## LaVO4 in I41/amd, La migration by the vacancy mechanism, charge: 3, path: the easiest
ML-HSE06 on a learned potential's paths results
migration barrier: 1.92 eV

## AlGa3Sb4 in P-43m, interstitial Al (Al(i)) diffusion, ion charge: 3, path: the easiest
ML-HSE06 on a learned potential's paths results
migration barrier: 0.77 eV

## rock-salt CdO, Cd vacancy (v(Cd)) diffusion, ion charge: 2, path: the easiest
ML-r2SCAN on a learned potential's paths results
migration barrier: 1.13 eV

## Ho2AlGe2 in P4/mbm, Ho vacancy (v(Ho)) diffusion, path: the easiest
ML-r2SCAN on a learned potential's paths results
migration barrier: 2.42 eV

## Sr3Sn in Pnma, Sn vacancy (v(Sn)) diffusion, ion charge: 2, path: the easiest
ML-r2SCAN+rVV10 on a learned potential's paths results
migration barrier: 1.65 eV

## ZnAlPS in Pna21, Al vacancy (v(Al)) diffusion, ion charge: 2, path: the easiest
ML-r2SCAN on a learned potential's paths results
migration barrier: 1.54 eV

## Na2CdInO4 in P2/m, Na vacancy (v(Na)) diffusion, path: the easiest
ML-r2SCAN on a learned potential's paths results
migration barrier: 0.70 eV

## CsTaS3 in P63mc, Ta vacancy (v(Ta)) diffusion, ion charge: 2, path: the easiest
ML-HSE06 on a learned potential's paths results
migration barrier: 1.26 eV

## Se in P3121, Se migration by the vacancy mechanism, path: the easiest
ML-HSE06 on a learned potential's paths results
migration barrier: 0.56 eV

## Li2VTeO6 in Pnn2, O migration by the vacancy mechanism, charge: 2, path: the easiest
ML-r2SCAN on a learned potential's paths results
migration barrier: 0.76 eV

## Nb3Al in P63/mmc, Nb vacancy (v(Nb)) diffusion, path: the easiest
ML-r2SCAN on a learned potential's paths results
migration barrier: 0.78 eV

## DyAgSi in P-62m, Ag vacancy (v(Ag)) diffusion, path: the easiest
ML-r2SCAN on a learned potential's paths results
migration barrier: 1.35 eV

## MnCo5N2 in Cmmm, N migration by the interstitial mechanism, path: the easiest
ML-r2SCAN on a learned potential's paths results
migration barrier: 1.66 eV

## LaPd2B in P6222, Pd migration by the vacancy mechanism, path: the easiest
ML-r2SCAN on a learned potential's paths results
migration barrier: 1.05 eV

## Ca7Sn3N2 in Cmmm, N vacancy (v(N)) diffusion, path: the easiest
ML-r2SCAN on a learned potential's paths results
migration barrier: 2.21 eV

## La2AtBr5 in Pm, At vacancy (v(At)) diffusion, ion charge: 2, path: the easiest
ML-HSE06 on a learned potential's paths results
migration barrier: 1.02 eV

## MgAuGa2 in P21/c, interstitial Mg (Mg(i)) diffusion, path: the easiest
ML-r2SCAN on a learned potential's paths results
migration barrier: 0.38 eV

## Mg2CdTe3 in Cc, Mg migration by the vacancy mechanism, charge: 1, path: the easiest
ML-r2SCAN on a learned potential's paths results
migration barrier: 0.76 eV

## BaRu(VO4)2 in C2/m, Ba migration by the interstitial mechanism, charge: 2, path: the easiest
ML-r2SCAN on a learned potential's paths results
migration barrier: 1.07 eV

## Mg3B2N4 in P-6, Mg vacancy (v(Mg)) diffusion, ion charge: 2, path: the easiest
ML-HSE06 on a learned potential's paths results
migration barrier: 0.97 eV

## Sr2ZrO4 in I4/mmm, O vacancy (v(O)) diffusion, ion charge: -2, path: the easiest
ML-HSE06 on a learned potential's paths results
migration barrier: 0.48 eV

## Mn2Bi2O7 in C2/m, Mn vacancy (v(Mn)) diffusion, ion charge: 2, path: the easiest
ML-r2SCAN+U on a learned potential's paths results
migration barrier: 1.82 eV

## Ba3SrNb2O9 in P63/mmc, Ba vacancy (v(Ba)) diffusion, ion charge: 2, path: the easiest
ML-HSE06 on a learned potential's paths results
migration barrier: 1.69 eV

## MgGe2Se3 in Immm, Se vacancy (v(Se)) diffusion, ion charge: -2, path: the easiest
ML-r2SCAN+rVV10 on a learned potential's paths results
migration barrier: 1.06 eV